# Values estimated by a neural network for materials that may not exist

According to ML-r²SCAN+rVV10, fcc Al(111) with a body-centered tetragonal In(110) overlayer (remark: this method failed a lab check) has an ideal work of separation of 1.22 J/m^2.

According to ML-r2SCAN meta-GGA, HfTi5Fe7Ge6W2 [Pmma] has an estimated E_gap of 0.00 eV.

At the ML-HSE06 hybrid DFT level, In7GaNi16S24 [P-3m1, No. 164] shows an estimated E_gap of 0.18 eV.

According to ML-r²SCAN+rVV10 with HSE06 band edges, P-3m1 SrZn2As2(0001) on P42/nmc HfO2(100) has a hole barrier from SrZn2As2 into HfO2 of 3.66 eV.